Surrogate-model predictions

Within ML-r2SCAN+rVV10, Cu (100) grown on SrO2 (001) (remark: this method failed a lab check: work of separation) is found to have a work of interfacial separation of 2.8 J/m².